Estimated by a model fitted to DFT

polar orthorhombic HfO2, Sr on Hf's site next to Te on O's site; ML-predicted HSE06; reaction energy gain for Sr_Hf(-2) + Te_O(+2) → Sr_Hf–Te_O(0) 1.57 eV
4H-SiC, C_Si-Li_i pair; surrogate HSE06; binding energy (attraction positive) for C_Si(0) + Li_i(-1) → C_Si–Li_i(-1) 1.36 eV